Machine-learning estimates, not calculations

{"compound": "Hf0.5Zr0.5O2 in hafnia's polar orthorhombic form, with Hf and Zr in alternate (001) planes", "system": "Mg_Zr substitution next to an extra, interstitial sodium atom", "method": "surrogate HSE06", "binding energy (positive if they attract) (Mg_Zr(0) + Na_i(+1) → Mg_Zr–Na_i(+1)) [eV]": 0.65}
{"compound": "quartz (SiO2)", "space_group": "P3221", "system": "Y on the Si sublattice as a nearest neighbour of one N atom in an interstitial position", "method": "ML-HSE06", "remark": "shallow levels aren't counted", "(+1/0) level measured from the valence band maximum [eV]": 1.92}
{"compound": "Ge", "space_group": "Fd-3m", "system": "Cu(i) [0], diamond-cubic", "method": "estimated HSE06", "hopping barrier for long-range diffusion [eV]": 0.14}
{"compound": "theta-Al2O3", "space_group": "C2/m", "system": "silver replacing an aluminum atom paired with a Ga_Al substitution", "method": "surrogate HSE06", "stabilization energy of the pair in Ag_Al(-1) + Ga_Al(0) → Ag_Al–Ga_Al(-1) [eV]": 0.01}
{"compound": "cubic Y2O3", "system": "P on O's site next to a vacancy of O", "method": "ML-predicted HSE06", "pair binding energy for a Fermi level at mid-gap [eV]": 1.58}
{"compound": "wurtzite GaN", "system": "Fe on Ga moving with a neighbouring V_Ga carrying total charge -2", "method": "surrogate HSE06", "long-range migration barrier [eV]": 2.3}
{"compound": "silicon", "system": "single Mn interstitial and the Ge_Si substitutional defect side by side", "method": "ML-estimated HSE06", "binding energy in the neutral charge state [eV]": 0.02}
{"compound": "HfO2", "space_group": "Pca21", "system": "Ag on Hf's site next to a vacancy of Hf", "method": "ML-estimated HSE06", "remark": "shallow levels aren't counted", "transition level above valence band (-6/-7) [eV]": 2.61}
{"compound": "2H-MoS2", "space_group": "P63/mmc", "system": "Na_Mo-P_S pair", "method": "ML-predicted HSE06", "energy lowering upon pairing, Na_Mo(-1) + P_S(-1) + 2 h⁺ → Na_Mo–P_S(0) [eV]": 1.22}
{"compound": "monoclinic ZrO2", "system": "Ga replacing a Zr atom next to a Li interstitial", "method": "ML-HSE06", "remark": "shallow levels aren't counted", "thermodynamic charge transition level (+1/0) from the valence band [eV]": 0.57}
{"compound": "hcp Ru", "system": "vacancy-assisted Cu on Ru sites (with V_Ru)", "method": "ML-estimated r2SCAN", "energy barrier for diffusion (excluding formation) [eV]": 2.08}
{"compound": "4H-SiC", "system": "beryllium in place of one carbon atom paired with magnesium in place of one silicon atom", "method": "surrogate HSE06", "binding energy of the complex formed via Be_C(0) + Mg_Si(0) → Be_C–Mg_Si(0) [eV]": 2.06}
{"compound": "hexagonal La2O3", "space_group": "P-3m1", "system": "Y on La's site next to interstitial Li", "method": "estimated HSE06", "remark": "shallow levels aren't counted", "thermodynamic 0/-1 level above the valence band [eV]": 5.06}
{"compound": "ZnS", "system": "interstitial Mo in the +2 charge state, zinc-blende", "method": "ML-estimated r2SCAN", "hopping barrier for long-range diffusion [eV]": 0.97}
{"compound": "diamond", "system": "Be replacing a C atom paired with a F atom at an interstitial site", "method": "ML-estimated HSE06", "remark": "shallow levels aren't counted", "ε(-1/-2) referenced to the valence band edge [eV]": 3.34}
{"compound": "anatase TiO2", "system": "As at a site normally held by Ti as a nearest neighbour of Ga occupying one Ti site", "method": "ML-estimated HSE06", "binding energy, neutral complex from neutral partners [eV]": 3.04}